Crystal & Symmetry & Theory & Plasma frequency [eV] \\
\hline
Nd4Bi5 & I4/mmm & ML-r2SCAN+rVV10 & 3.50 \\